Machine-learning estimates for possibly hypothetical materials (not first-principles results):

Calculations on GaSbSn2 (P3m1) with ML-r2SCAN+rVV10 yield a formation energy with spin-orbit coupling of -0.03 eV/atom.
With ML-r2SCAN, we obtain for AlCdCsS3 (Cmcm) a distance to the next valence band of 0.023 eV.
Calculations on CuMoO4 (C2/m) with ML-r2SCAN+U yield a vibrational free energy (600 K) of -48 meV/atom.
Calculations on Ba2O10RbTa3 (P4/mmm) with ML-r2SCAN yield a predicted least direct gap with spin-orbit coupling of 2.74 eV.
Calculations on C3RuTe6 (R-3) with ML-r2SCAN yield a spin polarisation of current of 1 %.
With ML-r2SCAN+rVV10, we obtain for the Ga4GeO8 (001) (C2/m)/Lu2O3 (110) (Ia-3) interface an interface dipole of 2.30 eV.
With ML-r2SCAN, we obtain for AlRh3Sc2 (P6_3/mmc) a wavelength (dip in reflectance) of 639 nm.
Calculations on Ba2SnZn (P2_1/m) with ML-r2SCAN yield a width of hyperbolic range of 0.000 eV.
Calculations on LaO6V3 (Cmcm) with ML-r2SCAN+U+rVV10 and HSE06 yield a strongest infrared line's intensity of 2101 km/mol.
Calculations on NOTa (P2_13) with ML-HSE06 yield a density of 10.2 g/cm³.
With ML-r2SCAN, we obtain for Nb38Rh4Sn9Ta10Ti3 (P3m1) a permittivity at 633 nm (ε2) of 25.9.
With ML-r2SCAN, we obtain for CrHgPt2 (P4/mmm) a lowest plasma frequency of 3.95 eV.
Calculations on AuBaLaS2Te (Cmcm) with ML-r2SCAN+rVV10 yield a distance to the next conduction band of 0.07 eV.
With ML-r2SCAN+rVV10 shifted to the HSE06 gap, we obtain for OsInGa2 (P-421m) a refractive index at 589 nm (across c) of 4.73.
Calculations on Ca2F9PbRb3 (P-3m1) with ML-r2SCAN shifted to the HSE06 gap+SOC yield an onset of direct absorption at 1 per μm of 5.90 eV.
Calculations on Cr4NbRh (F-43m) with ML-r2SCAN yield an interband ε2 (0.75 eV) of 74.